Surrogate-model predictions

## Pm-3m BaSnO3(110) on Fd-3m Gd2Sn2O7(110)
estimated r2SCAN+rVV10 results
work of separation: 1.53 J/m²

## orthorhombic MoO3 (100) with an orthorhombic BaPdS2 (110) overlayer
estimated r2SCAN+rVV10 results
work of separation: 0.58 J/m²

## corundum-structured In2O3 (0001)/Pd (111) interface
estimated r2SCAN+rVV10 results
remark: this method failed a lab check: a work of adhesion's change between two substrates
work of separation: 1.44 J/m²

## P4132 Ta3Al2C(110) on Fm-3m HfO2(110)
estimated r2SCAN+rVV10 results
remark: this method failed a lab check: work of separation
work of separation: 2.42 J/m²

## perovskite KMgH3 (110) with a hexagonal Ru (0001) overlayer
estimated r2SCAN+rVV10 results
remark: this method failed a lab check: work of separation
work of separation: 1.92 J/m²

## α-V2C (111) with a cubic TaC (100) overlayer
estimated r2SCAN+rVV10 results
work of separation: 3.37 J/m²

## tetragonal CuGaSe2 (101) with a rhombohedral RbDyO2 (10-14) overlayer
estimated r2SCAN+rVV10 results
work of separation: 0.63 J/m²

## Pm-3m SrHg(100) on P-62m TaN(11-20)
estimated r2SCAN+rVV10 results
work of separation: 2.37 J/m²

## Imm2 SrSi6N8(100) on Pbcn AlTaO4(010)
estimated r2SCAN+rVV10 results
work of separation: 2.94 J/m²

## tetragonal MnAl (001) with a cubic LaRu2 (100) overlayer
estimated r2SCAN+rVV10 results
work of separation: 3.84 J/m²

## B-ended Mo2B (001)/Ca (111) interface
estimated r2SCAN+rVV10 results
remark: this method has passed no lab check, and failed one on pairs that react
work of separation: 2.41 J/m²

## stannite Ag2ZnSnS4 (110) with a L10 NbIr (101) overlayer
estimated r2SCAN+rVV10 results
remark: this method failed a lab check: work of separation
work of separation: 2.32 J/m²

## cubic TiIr3 (110) with a cubic La (110) overlayer
estimated r2SCAN+rVV10 results
work of separation: 4.46 J/m²

## B2 YAg (110) with a 413 MAX phase AlTi4N3 (0001) overlayer
estimated r2SCAN+rVV10 results
work of separation: 2.98 J/m²

## rhombohedral Pd20Te7 (01-12) with an orthorhombic FeB (210) overlayer
estimated r2SCAN+rVV10 results
work of separation: 2.38 J/m²

## cubic RuSi (100) with a body-centered tetragonal In (101) overlayer
estimated r2SCAN+rVV10 results
remark: this method failed a lab check: work of separation
work of separation: 2.23 J/m²

## Fm-3m VH2(110) on P6/mmm YCu5(10-10)
estimated r2SCAN+rVV10 results
work of separation: 2.56 J/m²

## polar orthorhombic hafnia-structured HfO2 (100)/Ni (111) interface
estimated r2SCAN+rVV10 results
remark: this method failed a lab check: a work of adhesion's change between two substrates
work of separation: 1.48 J/m²

## Cmcm BaZnOS(110) on Fm-3m Tl2PtCl6(111)
estimated r2SCAN+rVV10 results
work of separation: 0.61 J/m²

## cubic NbC (100) with a cubic TiN (100) overlayer
estimated r2SCAN+rVV10 results
work of separation: 1.27 J/m²

## rhombohedral Bi2Se3 (0001) with a tetragonal Ti5Te4 (110) overlayer
estimated r2SCAN+rVV10 results
remark: this method failed a lab check: work of separation
work of separation: 0.46 J/m²

## tetragonal Cs2HgO2 (001) with an AlB2-type YSi2 (10-10) overlayer
estimated r2SCAN+rVV10 results
remark: this method failed a lab check: work of separation
work of separation: 0.36 J/m²

## Fm-3m Pd(111) on Pm-3m Ni3Ge(110)
estimated r2SCAN+rVV10 results
work of separation: 4.16 J/m²

## hexagonal Hf2S (0001) with a bcc Ta (110) overlayer
estimated r2SCAN+rVV10 results
work of separation: 4.17 J/m²